# Neural-network predictions for materials that may not exist

## GaAs(110) covered by GeSe(001)
ML-r2SCAN+rVV10 with HSE06 band edges results
hole barrier from GeSe into GaAs: -0.07 eV

## P4/nmm PrOI(001) on Pnma LaAsTe(001)
ML-r2SCAN+rVV10 with HSE06 band edges results
remark: 4f levels left out
hole barrier from PrOI into LaAsTe: -2.98 eV

## Si(100) covered by InGaAs2(100) [zincblende (110)]
ML-r2SCAN+rVV10 with HSE06 band edges results
hole barrier from InGaAs2 into Si: 0.05 eV

## P4/nmm LaOF(100) on F-43m AlAs(110)
ML-r2SCAN+rVV10 with HSE06 band edges results
hole barrier from LaOF into AlAs: -3.15 eV

## P-3m1 BaMg2Sb2(0001) on R-3m Bi2S3(0001)
ML-r2SCAN+rVV10 with HSE06 band edges results
hole barrier from BaMg2Sb2 into Bi2S3: 1.61 eV

## hexagonal GaN(10-10) covered by NdAlO3(01-12)
ML-r2SCAN+rVV10 with HSE06 band edges results
remark: 4f levels left out
hole barrier from NdAlO3 into GaN: -0.80 eV

## BaSrTi2O6(110) [perovskite (100)] covered by AlInAs2(100) [zincblende (110)], lattice match 2
ML-r2SCAN+rVV10 with HSE06 band edges results
hole barrier from AlInAs2 into BaSrTi2O6: 2.85 eV

## I4/m Ga2Te5(121) on Pm-3m CsPbCl3(100)
ML-r2SCAN+rVV10 with HSE06 band edges results
hole barrier from Ga2Te5 into CsPbCl3: -0.35 eV

## BiOF(001) covered by AgCu2PS4(010)
ML-r2SCAN+rVV10 with HSE06 band edges results
hole barrier from AgCu2PS4 into BiOF: 2.05 eV

## trigonal SiO2(01-11) covered by KSmS2(0001), lattice match 2
ML-r2SCAN+rVV10 with HSE06 band edges results
remark: 4f levels left out
hole barrier from KSmS2 into SiO2: 6.52 eV

## Pnma LaBO3(101) on Fm-3m NaF(100)
ML-r2SCAN+rVV10 with HSE06 band edges results
hole barrier from LaBO3 into NaF: 2.35 eV

## Ba2TiO4(001) covered by Mg2V2O7(001)
ML-r2SCAN+rVV10 with HSE06 band edges results
hole barrier from Mg2V2O7 into Ba2TiO4: -1.18 eV

## YOF(0001) covered by AgGaSe2(101)
ML-r2SCAN+rVV10 with HSE06 band edges results
hole barrier from AgGaSe2 into YOF: 2.18 eV

## BaMg2As2(0001) covered by BaBr2(001)
ML-r2SCAN+rVV10 with HSE06 band edges results
hole barrier from BaBr2 into BaMg2As2: -2.77 eV

## Fm-3m CaTe(100) on R-3m RbLuSe2(11-20)
ML-r2SCAN+rVV10 with HSE06 band edges results
hole barrier from CaTe into RbLuSe2: 0.64 eV

## Ca2V2O7(001) covered by AlInAs2(001) [zincblende (100)]
ML-r2SCAN+rVV10 with HSE06 band edges results
hole barrier from AlInAs2 into Ca2V2O7: 3.74 eV

## Ga2AsP(100) [zincblende (110)] covered by CaWO4(101)
ML-r2SCAN+rVV10 with HSE06 band edges results
hole barrier from CaWO4 into Ga2AsP: -3.20 eV

## P-3m1 SnSe2(0001) on Pmc21 ScAlN2(010) [wurtzite (10-10)]
ML-r2SCAN+rVV10 with HSE06 band edges results
hole barrier from SnSe2 into ScAlN2: -0.17 eV

## Ga2Se3(010) covered by CuAlSe2(110)
ML-r2SCAN+rVV10 with HSE06 band edges results
hole barrier from CuAlSe2 into Ga2Se3: 0.34 eV

## InGaAs2(100) [zincblende (110)] covered by Ca3GeO(001)
ML-r2SCAN+rVV10 with HSE06 band edges results
hole barrier from Ca3GeO into InGaAs2: 0.73 eV

## Na2Te(111) covered by InGaSb2(100) [zincblende (110)]
ML-r2SCAN+rVV10 with HSE06 band edges results
hole barrier from InGaSb2 into Na2Te: 0.97 eV

## Y2SiO5(20-1) covered by Bi2O2Se(112)
ML-r2SCAN+rVV10 with HSE06 band edges results
hole barrier from Bi2O2Se into Y2SiO5: 2.20 eV

## F-43m ScNiBi(110) on P-4m2 CdZnTe2(100) [zincblende (110)], fit 2
ML-r2SCAN+rVV10 with HSE06 band edges results
hole barrier from ScNiBi into CdZnTe2: 1.43 eV

## InGaP2(100) [zincblende (110)] covered by In2S3(001)
ML-r2SCAN+rVV10 with HSE06 band edges results
hole barrier from In2S3 into InGaP2: -1.08 eV